Machine-learning estimates, not calculations

Formula	Theory	Remark	Interfacial work of separation [J/m^2]
film of Ta<sub>3</sub>AlC<sub>2</sub>(0001) [P6<sub>3</sub>/mmc] on LaRh<sub>2</sub>(111) [Fd-3m]	ML-r²SCAN+rVV10	-	3.46
Ca(001)/Al-terminated Ta<sub>2</sub>AlC(0001) (211 MAX type)	ML-r²SCAN+rVV10	this method has passed no lab check, and failed one on pairs that react	1.83
film of ErAuSn(110) [F-43m] on Mg<sub>2</sub>Si(110) [Fm-3m]	ML-r²SCAN+rVV10	-	2.24
film of Ti<sub>5</sub>Se<sub>4</sub>(100) [I4/m] on MoO<sub>2</sub>(100) [P4<sub>2</sub>/mnm]	ML-r²SCAN+rVV10	-	1.83